Rough figures, taken from calculations and perturbed at random

formula	symmetry	system	theory	binding energy of the pair in charge state -1 [eV]
HfO2	Pca21	Sr substituting for Hf next to Ta at a Hf site	approximate HSE06	0.27